Estimated by a model fitted to DFT

AgCu2PS4 (010) (Pmn21)/SrV2O6 (100) (Pnma) interface
functional: estimated r2SCAN+rVV10
work of separation: 0.34 J m-2

Fm-3m LiH(100) on Fd-3m MgAl2O4(110)
functional: estimated r2SCAN+rVV10
work of separation: 0.77 J m-2

HfN (100) (Fm-3m)/Ca4P2O (001) (I4/mmm) interface
functional: estimated r2SCAN+rVV10
remark: this method failed a lab check: work of separation
work of separation: 0.86 J m-2

NiO (100) (Fm-3m)/MgGeO3 (11-1) (C2/c) interface
functional: estimated r2SCAN+rVV10
work of separation: 1.14 J m-2

W2C (101) (Pbcn)/RbLuS2 (0001) (R-3m) interface
functional: estimated r2SCAN+rVV10
remark: this method failed a lab check: work of separation
work of separation: 0.42 J m-2

Ti3InN (100) (Pm-3m)/YF3 (010) (Pnma) interface
functional: estimated r2SCAN+rVV10
remark: this method failed a lab check: work of separation
work of separation: 0.64 J m-2

P-62m CaAgAs(0001) on P-3m1 Ac2O3(0001)
functional: estimated r2SCAN+rVV10
work of separation: 0.72 J m-2

TaNi2 (001) (I4/mmm)/InGaZnO4 (11-20) (R3m) interface
functional: estimated r2SCAN+rVV10
remark: this method failed a lab check: work of separation
work of separation: 2.34 J m-2

AlF3 (10-11) (R-3c)/NaNO3 (0001) (R-3c) interface
functional: estimated r2SCAN+rVV10
work of separation: 0.81 J m-2

Pm-3m KMgF3(100) on I-43m Li3NbO4(100)
functional: estimated r2SCAN+rVV10
work of separation: 0.57 J m-2

HfB12 (111) (Fm-3m)/PrHg (111) (Pm-3m) interface
functional: estimated r2SCAN+rVV10
work of separation: 3.46 J m-2

CuTe (001) (Pmmn)/Ca2Si (001) (Pnma) interface
functional: estimated r2SCAN+rVV10
remark: this method failed a lab check: work of separation
work of separation: 0.85 J m-2

TmMg (100) (Pm-3m)/TaGe2 (10-11) (P6222) interface
functional: estimated r2SCAN+rVV10
work of separation: 3.25 J m-2

RhSi (100) (P213)/ZrSi2 (010) (Cmcm) interface
functional: estimated r2SCAN+rVV10
work of separation: 3.15 J m-2

NiAl (110) on top of B-terminated ScB2 (11−21)
functional: estimated r2SCAN+rVV10
remark: this method has passed no lab check, and failed one on pairs that react
work of separation: 3.52 J m-2

Pt3Sn (111) on top of SrHfO3 (001)
functional: estimated r2SCAN+rVV10
remark: this method failed a lab check: a work of adhesion's change between two substrates
work of separation: 1.16 J m-2

CdZnTe2 (001) (P-4m2) [zincblende (100)]/NaF (100) (Fm-3m) interface
functional: estimated r2SCAN+rVV10
work of separation: 0.36 J m-2

Ir4Si5 (001) (P21/m)/CdGeAs2 (100) (I-42d) interface
functional: estimated r2SCAN+rVV10
remark: this method failed a lab check: work of separation
work of separation: 2 J m-2

ScPt (110) (Pm-3m)/YB2 (10-11) (P6/mmm) interface
functional: estimated r2SCAN+rVV10
work of separation: 3.06 J m-2

NbAs (001) (I41md)/BaSnF6 (01-12) (R-3) interface
functional: estimated r2SCAN+rVV10
remark: this method failed a lab check: work of separation
work of separation: 2.3 J m-2

CuPd (110) on top of LaB6 (111)
functional: estimated r2SCAN+rVV10
remark: this method has passed no lab check, and failed one on pairs that react
work of separation: 2.36 J m-2

ZrSiSe (001) (P4/nmm)/ZnTe (110) (F-43m) interface
functional: estimated r2SCAN+rVV10
remark: this method failed a lab check: work of separation
work of separation: 0.22 J m-2

WTe2 (001) (Pmn21)/TmAu (110) (Pm-3m) interface
functional: estimated r2SCAN+rVV10
work of separation: 1.26 J m-2

Pm-3m LaZn(110) on Pmmn CuTe(001)
functional: estimated r2SCAN+rVV10
work of separation: 1.39 J m-2